Output of a DFT surrogate for known or invented materials:

Q: What does ML-r2SCAN+rVV10 give for the (111) surface of CsCeCdSe3 (Cmcm)?
A: The ionization energy is 3.35 eV.